These calculated values have been blurred a little, so none is exact.

Applied to Au_i migration in monoclinic O2Zr (P2_1/c, -1 charge state) (remark: The r2SCAN search in 96 sites also met a path whose top is at only about 1.3 eV), approximate DFT-r2SCAN gives the 2D migration barrier in the (1 0 0) plane as 2.62 eV.
The approximate DFT-HSE06 result for the impurity energy difference (In0.5Al0.5P bulk minus In0.5Ga0.5P bulk) of the In0.5Al0.5P/In0.5Ga0.5P(001) heterojunction with an interfacial As_P defect (areal density 1.55 × 10¹⁴ cm⁻²) is about 0.1 eV.
The ΔSBH for electrons that approximate r2SCAN (VASP, relaxed) assigns to Al for Si in plane 4 (site 1, with 4 Si as neighbours) at a contact of amorphous Mo0.33Si0.67 on Si, sample 3 is about 0.27 eV.
The approximate DFT-HSE06 prediction for the acceptor level (0/−1) below Ec of the Ba-W pair (Ba_Hf–W_Hf) in monoclinic HfO2 (P2_1/c) is about 2.59 eV.
Applied to the Se-H pair (Se_Si–H_i) in Si-I, approximate DFT-HSE06 gives the pair binding energy (Se_Si (q = 0) + H_i (q = +1) ⇌ (Se_Si-H_i) (q = +1), energy cost of separating the pair) as 1.93 eV.
Approximate DFT-r2SCAN predicts the transition level (+1/−1) above Ev for a vacancy of Ge next to a vacancy of O in rutile GeO2 (P42/mnm) (remark: the host may rearrange around v_Ge–v_O(+1); v_Ge–v_O can rearrange into a lower defect) to be 0.2 eV.
In the case of Te migration by the vacancy mechanism in SiC (P63mc, 4H, on Si's site, paired with a vacancy of Si, charge +1, unpaired electrons: 1), the maximum saddle-point energy of jumps in which the solute moves from approximate DFT-HSE06 is about 5.34 eV.
Property: transition level (0/−2) below Ec; system: the C-Zr pair (C_Al–Zr_Al) in alpha-Al2O3 (R-3c) (remark: C_Al–Zr_Al(0) has rearranged away from the named sites; C_Al–Zr_Al(-2) has rearranged away from the named sites; the host may rearrange around C_Al–Zr_Al(-2)); approximate DFT-HSE06 value: 1.9 eV.
